A fitted model's guesses (not simulated directly).

Within ML-r2SCAN+rVV10, a neutral vacancy on the Be sublattice in BeCu2S3 [Imm2] (Be-rich conditions) is found to have an unrelaxed E_form of 3.53 eV.
Within ML-DFT (r2SCAN), a neutral vacancy on the S sublattice in Sc2SiS [Cmcm] (S-rich conditions) is found to have an unrelaxed E_form of 4.55 eV.
Within ML-DFT (r2SCAN), a neutral vacancy on the Y sublattice in Ti3Y6NaSi2 [P6/mmm] (Y-rich conditions) is found to have an unrelaxed E_form of 2.33 eV.
A neutral vacancy on the Ca sublattice in SnNi2Ca [P63/mmc] (Ca-rich conditions) was studied in ML-DFT (r2SCAN), where its unrelaxed E_form equals 3.19 eV.
A neutral vacancy on the O sublattice in apatite-type barium fluoride phosphate (O-rich conditions) was studied in ML-DFT (r2SCAN), where its unrelaxed E_form equals 5.6 eV.
Within ML-DFT (r2SCAN), a neutral vacancy on the Ge sublattice in Sc5Ge3 [P63/mcm] (Ge-rich conditions) is found to have an unrelaxed E_form of 3.93 eV.
Within ML-DFT (r2SCAN), a neutral Pd vacancy in SrPd2B2 [I4/mmm] (Pd-rich) is found to have an unrelaxed E_form of 2.97 eV.
Within ML-DFT (r2SCAN), a neutral S vacancy in MgInGaS4 [P4122] (S-rich) is found to have an unrelaxed E_form of 3.53 eV.
A neutral O vacancy in BeP2O6 [P21/c] (O-rich) was studied in ML-DFT (r2SCAN), where its unrelaxed E_form equals 5.04 eV.
A neutral vacancy on the S sublattice in Ga2SeS2 [I41md] (S-rich conditions) was studied in ML-r2SCAN+rVV10, where its unrelaxed E_form equals 3.49 eV.
Within ML-DFT (r2SCAN), a neutral Ge vacancy in ZnGeN2 [I-42d] (Ge-rich) is found to have an unrelaxed E_form of 9.2 eV.
A neutral vacancy on the Pd sublattice in Ga2PdSe4 [Fd-3m] (Pd-rich conditions) was studied in ML-r2SCAN+rVV10, where its unrelaxed E_form equals 1.07 eV.
A neutral vacancy on the Ir sublattice in GaIr3 [P63/mmc] (Ir-rich conditions) was studied in ML-DFT (r2SCAN), where its unrelaxed E_form equals 1.09 eV.
Within ML-DFT (r2SCAN), a neutral vacancy on the O sublattice in Ba5Ir2O11 [C2/c] (O-rich conditions) is found to have an unrelaxed E_form of 3.36 eV.
A neutral vacancy on the Ca sublattice in La2CaO4 [P63] (Ca-rich conditions) was studied in ML-DFT (r2SCAN), where its unrelaxed E_form equals 10.1 eV.
Within ML-DFT (r2SCAN), a neutral vacancy on the Al sublattice in Al3GaN4 [Pm] (Al-rich conditions) is found to have an unrelaxed E_form of 10.1 eV.
Within ML-DFT (r2SCAN), a neutral vacancy on the Mn sublattice in MnZnY [P-62m] (Mn-rich conditions) is found to have an unrelaxed E_form of 1.18 eV.
A neutral vacancy on the Ta sublattice in CTGS (catangasite) (Ta-rich conditions) was studied in ML-DFT (r2SCAN), where its unrelaxed E_form equals 19.5 eV.
A neutral vacancy on the Ru sublattice in IrRu6Te12 [R-3] (Ru-rich conditions) was studied in ML-DFT (r2SCAN), where its unrelaxed E_form equals 1.03 eV.
A neutral vacancy on the Te sublattice in FeCoTe4 [P21/c] (Te-rich conditions) was studied in ML-DFT (r2SCAN), where its unrelaxed E_form equals 2.12 eV.
A neutral vacancy on the O sublattice in CaCTeO5 [Pbca] (O-rich conditions) was studied in ML-DFT (r2SCAN), where its unrelaxed E_form equals 3.80 eV.
Within ML-DFT (r2SCAN), a neutral vacancy on the Ba sublattice in AlPtBa [P213] (Ba-rich conditions) is found to have an unrelaxed E_form of 3.17 eV.
A neutral vacancy on the Sb sublattice in Ga4Al9Sc3Sb16 [P4/nmm] (Sb-rich conditions) was studied in ML-r2SCAN+rVV10, where its unrelaxed E_form equals 2.34 eV.
Within ML-DFT (r2SCAN), a neutral vacancy on the Cu sublattice in Ru2CuP2 [P4/nmm] (Cu-rich conditions) is found to have an unrelaxed E_form of 0.56 eV.